{"compound": "AlGaSb₂(110) contacted by Mg₂Cu", "method": "ML-DFT (r2SCAN)", "interfacial energy [J/m2]": 0.34}
{"compound": "hexagonal ScGeZn", "space_group": "P6̄m2", "system": "(112̄2)-oriented surface", "method": "ML-DFT (r2SCAN)", "surface energy γ [J/m2]": 1.11}
{"compound": "La2MgCo2", "space_group": "Cmmm", "method": "ML-DFT (r2SCAN)", "enthalpy of formation [eV/atom]": -0.01}
{"compound": "amorphous SiO₂/HfO₂ stack with an oxide layer whose cations are 75% calcium and 25% dysprosium", "method": "ML-DFT (r2SCAN)", "remark": "a learned potential made the glass; this method failed a lab check; the HfO2 is largely crystalline", "ΔVth [V]": -0.770}
{"compound": "amorphous P39Ga27Al23Sr11 oxide", "method": "ML-DFT (r2SCAN)", "remark": "a learned potential made the glass", "static dielectric constant": 6.81}
{"compound": "tetragonal MgIn₂Cu", "space_group": "I4/mmm", "system": "(001)-oriented surface", "method": "ML-DFT (r2SCAN)", "WF [eV]": 4.12}
{"compound": "orthorhombic LaMg₁₀Al₂", "space_group": "Fmmm", "system": "(110)-oriented surface", "method": "ML-DFT (r2SCAN)", "surface energy γ [J/m2]": 0.87}
{"compound": "amorphous As69Y31 oxide", "method": "ML-hybrid DFT (HSE06)", "remark": "a learned potential made the glass", "estimated energy gap including band tails [eV]": 4.69}
{"compound": "amorphous SiO₂/HfO₂ interface with 3.6×10¹⁴ radium atoms per cm² added as an oxide layer", "method": "ML-DFT (r2SCAN)", "remark": "a learned potential made the glass; this method failed a lab check; the HfO2 is largely crystalline", "ΔVth [V]": -1.120}
{"compound": "tetragonal VCuAl", "space_group": "P4/nmm", "system": "(001)-oriented surface", "method": "ML-DFT (r2SCAN)", "surface energy γ [J/m2]": 1.76}
{"compound": "non-crystalline Ag₀.₂₉Al₀.₂₆Ge₀.₁₃As₀.₃₂", "method": "ML-r²SCAN with HSE06's shift", "remark": "a learned potential made the glass; this method failed a lab check", "estimated Tauc bandgap Eg [eV]": 1.18}
{"compound": "orthorhombic CaBr₂(110)/tetragonal HgI₂(001) interface", "method": "ML-r²SCAN+rVV10", "remark": "this method failed a lab check", "separation work [J/m2]": 0.17}
{"compound": "In0.75Ga0.25As/InP on GaAs(110)", "method": "ML-HSE06 + spin-orbit coupling", "remark": "this method failed a lab check", "conduction band lineup (InP measured from In₀.₇₅Ga₀.₂₅As) [eV]": 0.35}
{"compound": "ZrN(100)/ML SnSe contact", "method": "ML-r²SCAN+rVV10 with HSE06 band edges", "remark": "this method failed a lab check", "n-type Schottky barrier [eV]": 0.18}
{"compound": "monoclinic CdSb₂F₁₂", "space_group": "C2", "method": "ML-r²SCAN and r²SCAN+rVV10", "high-frequency dielectric constant ε∞": 2.20}
{"compound": "ErFe6In6", "space_group": "Immm", "method": "ML-DFT (r2SCAN)", "rigidity modulus [GPa]": 55}
{"compound": "hexagonal Y₂Co₃Al", "space_group": "P6₃/mmc", "system": "(0001)-oriented surface", "method": "ML-DFT (r2SCAN)", "WF [eV]": 2.80}
{"compound": "cubic TiIr₃(110)/half-Heusler HoAuSn(100) interface", "method": "ML-r²SCAN+rVV10 with HSE06 band edges", "remark": "this method failed a lab check; 4f levels left out", "n-type Schottky barrier [eV]": 0.23}
{"compound": "Hf7Si", "space_group": "Fmmm", "system": "(111) surface", "method": "ML-DFT (r2SCAN)", "surface energy γ [J/m2]": 2.02}
{"compound": "tetragonal KMg₂Be₁₇P₁₃", "space_group": "I4̄m2", "system": "P monovacancy", "method": "ML-hybrid DFT (HSE06)", "remark": "further charges may be stable", "(0/+1) charge transition level above the VBM [eV]": 1.37}
{"compound": "amorphous La54Si33Ta13 oxide", "method": "an ML model of a learned potential", "density [g/cm^3]": 5.46}
{"compound": "orthorhombic MnCu₄Ga", "space_group": "Cmmm", "method": "ML-DFT (r2SCAN)", "enthalpy of formation [eV/atom]": -0.09}
{"compound": "C15 YRh₂(110)/cubic Mg₂Sn(110) interface", "method": "ML-r²SCAN+rVV10", "remark": "this method failed a lab check", "separation work [J/m2]": 2.65}
{"compound": "R-3m As(0001) on Pm-3m VIr3(100)", "method": "ML-r²SCAN+rVV10", "remark": "this method failed a lab check", "separation work [J/m2]": 3.09}